Estimates for ideal, clean interfaces

compound; theory; work of separation [J/m^2]
P42/nmc ZrO2 (101)/Fm-3m Ar (100) interface; ML-estimated r2SCAN+rVV10; 0.17
Fm-3m CaS(100) on I-4 ZnAl2Se4(001); ML-estimated r2SCAN+rVV10; 0.77